Estimates for ideal, clean interfaces

Task: estimate the ML-estimated r2SCAN+rVV10 result for I-42d CuAlSe2(110) on P31c Si3N4(10-10).
Answer: ideal work of separation 1.8 J m-2

Q: What does ML-estimated r2SCAN+rVV10 give for a LaPt$_{2}$(111) [Fd$\bar{3}$m]/Hf$_{2}$Ge(112) [I4/mcm] stack?
A: The ideal work of separation is 3.3 J m-2.

Q: What does ML-estimated r2SCAN+rVV10 give for a CoSi(100) [P2$_{1}$3]/YSi$_{2}$(001) [I4$_{1}$/amd] stack?
A: The ideal work of separation is 2.6 J m-2.

Q: What does ML-estimated r2SCAN+rVV10 give for a Co(111) [Fm$\bar{3}$m]/Hf$_{3}$Si$_{2}$(100) [P4/mbm] stack?
A: The ideal work of separation is 3.7 J m-2.

Task: estimate the ML-estimated r2SCAN+rVV10 result for Fm-3m NdTe(100) on P4/mmm CoPt(100).
Answer: ideal work of separation 2.7 J m-2

Q: What does ML-estimated r2SCAN+rVV10 give for an Al$_{4}$CO$_{4}$(110) [Cmc2$_{1}$]/Fe$_{2}$O$_{3}$(0001) [R$\bar{3}$c] stack?
A: The ideal work of separation is 1.6 J m-2.

Task: estimate the ML-estimated r2SCAN+rVV10 result for a RbHoS$_{2}$(10$\bar{1}$1) [R$\bar{3}$m]/CaHBr(001) [P4/nmm] stack.
Answer: ideal work of separation 0.2 J m-2

Task: estimate the ML-estimated r2SCAN+rVV10 result for a LaZn(110) [Pm$\bar{3}$m]/CuAlS$_{2}$(110) [I$\bar{4}$2d] stack (remark: this method failed a lab check: work of separation).
Answer: ideal work of separation 1.7 J m-2

Task: estimate the ML-estimated r2SCAN+rVV10 result for a Cr$_{2}$AlC(0001) [P6$_{3}$/mmc]/Pt$_{3}$Si(110) [C2/m] stack.
Answer: ideal work of separation 5 J m-2

Q: What does ML-estimated r2SCAN+rVV10 give for a Ru(0001) [P6$_{3}$/mmc]/Ag$_{2}$BaGeS$_{4}$(001) [I$\bar{4}$2m] stack (remark: this method failed a lab check: work of separation)?
A: The ideal work of separation is 2 J m-2.

Q: What does ML-estimated r2SCAN+rVV10 give for a PtGe$_{2}$(010) [Pnnm]/IrO$_{2}$(110) [P4$_{2}$/mnm] stack?
A: The ideal work of separation is 1.8 J m-2.

Task: estimate the ML-estimated r2SCAN+rVV10 result for P4/nmm HfSiS(001) on Cmcm ZrSi2(001).
Answer: ideal work of separation 0.8 J m-2

Q: What does ML-estimated r2SCAN+rVV10 give for a TmAu(110) [Pm$\bar{3}$m]/Sc$_{3}$InN(110) [Pm$\bar{3}$m] stack?
A: The ideal work of separation is 2.2 J m-2.

Task: estimate the ML-estimated r2SCAN+rVV10 result for a GaN(11$\bar{2}$0) [P6$_{3}$mc]/HfZrO$_{4}$(102) [P2$_{1}$] [ferroelectric hafnia (210)] stack.
Answer: ideal work of separation 1.6 J m-2

Task: estimate the ML-estimated r2SCAN+rVV10 result for a Sc$_{5}$Ge$_{3}$(0001) [P6$_{3}$/mcm]/TaAs$_{2}$(20$\bar{1}$) [C2/m] stack.
Answer: ideal work of separation 2.5 J m-2

Task: estimate the ML-estimated r2SCAN+rVV10 result for Pm-3m TiRu(110) on P63/m Nb3Te4(10-10).
Answer: ideal work of separation 2.1 J m-2

Q: What does ML-estimated r2SCAN+rVV10 give for a SrSi$_{6}$N$_{8}$(100) [Imm2]/FeF$_{2}$(001) [P4$_{2}$/mnm] stack?
A: The ideal work of separation is 2.5 J m-2.

Task: estimate the ML-estimated r2SCAN+rVV10 result for a SiO$_{2}$(01$\bar{1}$1) [P3$_{2}$21]/RuSi(100) [P2$_{1}$3] stack.
Answer: ideal work of separation 1.7 J m-2

Q: What does ML-estimated r2SCAN+rVV10 give for a Co$_{2}$MnSn(110) [Fm$\bar{3}$m]/NaAlF$_{4}$(010) [Cmcm] stack (remark: this method failed a lab check: work of separation)?
A: The ideal work of separation is 0.3 J m-2.

Task: estimate the ML-estimated r2SCAN+rVV10 result for a Sb(0001) [R$\bar{3}$m]/Pb(111) [Fm$\bar{3}$m] stack.
Answer: ideal work of separation 0.5 J m-2

Task: estimate the ML-estimated r2SCAN+rVV10 result for a ZrGe$_{2}$(001) [Cmcm]/Si$_{3}$N$_{4}$(10$\bar{1}$0) [P6$_{3}$/m] stack (remark: this method failed a lab check: work of separation).
Answer: ideal work of separation 2.2 J m-2

Task: estimate the ML-estimated r2SCAN+rVV10 result for Be(0001) bonded to VB(101) (remark: this method has passed no lab check, and failed one on pairs that react).
Answer: ideal work of separation 3.6 J m-2

Task: estimate the ML-estimated r2SCAN+rVV10 result for a ZrC(100) [Fm$\bar{3}$m]/Ba$_{2}$PCl(10$\bar{1}$4) [R$\bar{3}$m] stack (remark: this method failed a lab check: work of separation).
Answer: ideal work of separation 1 J m-2

Task: estimate the ML-estimated r2SCAN+rVV10 result for Cmm2 V2MoO8(010) on P21/c Bi2O3(10-1).
Answer: ideal work of separation 0.4 J m-2

Q: What does ML-estimated r2SCAN+rVV10 give for an YZn(111) [Pm$\bar{3}$m]/ScB$_{2}$(10$\bar{1}$1) [P6/mmm] stack?
A: The ideal work of separation is 2.9 J m-2.

Q: What does ML-estimated r2SCAN+rVV10 give for a MoO$_{2}$(101) [P4$_{2}$/mnm]/AlGa$_{3}$N$_{4}$(010) [Cm] [wurtzite (11-20)] stack (remark: this method failed a lab check: work of separation)?
A: The ideal work of separation is 2.7 J m-2.

Q: What does ML-estimated r2SCAN+rVV10 give for a CaCd$_{2}$P$_{2}$(0001) [P$\bar{3}$m1]/TaON(100) [P2$_{1}$/c] stack?
A: The ideal work of separation is 0.7 J m-2.

Task: estimate the ML-estimated r2SCAN+rVV10 result for R3m Sb2TeSe2(0001) on Cmcm TlI(010).
Answer: ideal work of separation 0.3 J m-2

Task: estimate the ML-estimated r2SCAN+rVV10 result for an InTaO$_{4}$(110) [P2/c]/SiO$_{2}$(001) [P4$_{1}$2$_{1}$2] stack.
Answer: ideal work of separation 2.2 J m-2

Q: What does ML-estimated r2SCAN+rVV10 give for Pm-3m SrTl(110) on Pm-3m MgPd(111)?
A: The ideal work of separation is 2.1 J m-2.

Q: What does ML-estimated r2SCAN+rVV10 give for a Nb$_{5}$Se$_{4}$(110) [I4/m]/LaZn$_{5}$(11$\bar{2}$1) [P6/mmm] stack?
A: The ideal work of separation is 1.5 J m-2.

Q: What does ML-estimated r2SCAN+rVV10 give for Pm-3m TiIr3(100) on P6/mmm AlB2(10-12)?
A: The ideal work of separation is 5.2 J m-2.